Surrogate-model predictions for known or invented materials.

We ran ML-r2SCAN+rVV10 on the (01-12) surface of BAs (R-3m) and found that its ionization energy is 5.07 eV.

We ran ML-HSE06 on a (001)-oriented CuF₃Li surface (P2₁/c, monoclinic) (from the bulk band edges) and found that its ionization energy is 8.17 eV.

We ran an ML model of the study of a defect (r2SCAN+rVV10, against HSE06's band edges, with one trapped carrier's self-interaction removed) on a substitutional Sb impurity at the S site (Sb_{S}) in BHgLiS₅Zn₂ (P1, triclinic) (remark: further charges may be stable) and found that its defect formation energy (DFE) with EF at the center of the band gap, under defect-favoring growth conditions is 2.33 eV.

We ran an ML model of the study of adsorption in HSE06+D4 (starting from r2SCAN+rVV10's structures) on a (010)-oriented AuCsCuNbTe₄ surface (Pna2₁, orthorhombic) and found that its adsorption energy E_ads of CO calculated using HSE06 with the D4 dispersion correction is -0.37 eV.

When ordered HgTe₀.₅S₀.₅ (Pna2₁, orthorhombic) is calculated with ML-r2SCAN+rVV10, the predicted band-gap energy is 0.00 eV.

We ran ML-r2SCAN+rVV10 on AtBr₂Na (C2/m, monoclinic) and found that its electron effective mass is 0.65 m_0.

When silicon zirconium oxynitride glass (Si₀.₈Zr₀.₂O₀.₂₅₅N₁.₁₆₃) is calculated with ML-r2SCAN (remark: a learned potential made the glass), the static k value is 11.3.

When the NiAs/GaP(001) interface is calculated with ML-r2SCAN, the areal energy density of the interface is 0.93 J/m^2.

We ran ML-r2SCAN+rVV10 on the (10-13) surface of In (P63/mmc) and found that its WF is 4.00 eV.

We ran ML-r2SCAN on I and Br on each other's sites in Mg6N3I2Br (P-3m1) (charge: 0) and found that its swap energy ΔE_swap for two nearby atoms is 0.20 eV.

When Cl₄MgNaRb (P2₁/m, monoclinic) is calculated with ML-HSE06, the predicted band-gap energy is 6.23 eV.

We ran ML-r2SCAN on CGe₂Sc₄Zr₂ (P1, triclinic) and found that its plasma energy is 1.90 eV.

We ran ML-r2SCAN+rVV10 with HSE06 band edges on I41/amd ZrSiO4(110) on Fm-3m KCl(100), fit 2 and found that its valence band lineup (film measured from the substrate) is -1.00 eV.

When a (11-2)-oriented BaCa₂Sr₆ surface (C2/m, monoclinic) is calculated with ML-r2SCAN, the WF is 2.71 eV.

When amorphous Ge22Se68Te10 is calculated with ML-r2SCAN+rVV10 (remark: a learned potential made the glass), the E_form is -0.11 eV/atom.

We ran ML-r2SCAN+rVV10 on amorphous Sb36Ge25S39 (remark: a learned potential made the glass) and found that its E_form is -0.08 eV/atom.